ML-HSE06 predicts that orthorhombic CaMg2Se3 (No. 71) has a predicted bandgap of 3.0 eV.

ML-r²SCAN+rVV10 with HSE06 band edges predicts that P63/mmc LiO(10-12) on I-42d CuInSe2(101), fit 2 has a valence-band edge of the film above that of the substrate of -1.6 eV.